Estimates, from a fitted model

Table. ML-estimated band gap [eV].
Rb$_{2}$Sb$_{8}$Se$_{3}$ 1.15
V$_{3}$BiPb$_{2.94}$Sr$_{0.06}$O$_{12}$ 2.52
Sb$_{0.62}$Bi$_{0.38}$SeI 1.45
Cd$_{0.09}$Ga$_{0.8}$Sb$_{0.91}$Te$_{0.2}$ 0.69
Na$_{2}$ZnGeSe$_{4}$ 2.38
HfS$_{1.46}$Se$_{0.54}$ 1.66
NiCdGe$_{2}$P$_{4}$ 0.87
Tl$_{0.8}$In$_{0.9}$Sn$_{0.2}$Se$_{2}$ 1.62
AlAs$_{0.97}$Sb$_{0.03}$ 2.07
Ba$_{0.5}$Sr$_{0.5}$Ir$_{4}$S$_{8}$ 1.01
Zn$_{3}$Mo$_{0.25}$W$_{0.75}$N$_{4}$ 2.59
Mg$_{2}$KBO$_{3}$F$_{2}$ 7.72
RbCo(WO4)2 2.52
Fe$_{2}$Ba$_{4}$O$_{4}$I$_{5}$ 2.36
Bi1.11Sb0.89Te2S 0.29
NbLiSe$_{2}$O$_{7}$ 3.80
BiSCl$_{0.41}$I$_{0.59}$ 1.66
BiK$_{2}$B$_{2}$F$_{11}$ 5.61
P6$_{3}$/mmc InZn$_{3}$P$_{3}$ 1.09
SnCdEuSe$_{4}$ 1.93
Zn$_{0.11}$In$_{2.89}$Ru 0.29
AgErBr4 3.98
Rb$_{0.2}$K$_{0.8}$InTe$_{2}$ 1.75
Pna2$_{1}$ MnCN$_{2}$ 3.56
Amm2 Na$_{5}$PS$_{4}$Cl$_{2}$ 3.65
Sr$_{2}$Fe$_{0.5}$Co$_{0.5}$PtO$_{6}$ 1.13
Zr$_{1.68}$Ta$_{0.32}$N$_{3.03}$O$_{0.12}$ 1.73
KTa3S2O12 4.01
Rb$_{3}$AgW$_{2}$O$_{8}$ 3.71
Cu$_{1.95}$ZnGe$_{0.37}$Si$_{0.64}$SeTe$_{3}$ 1.10
Cmcm CdCeRbSe$_{3}$ 2.31
PbSnIBr$_{3}$ 2.71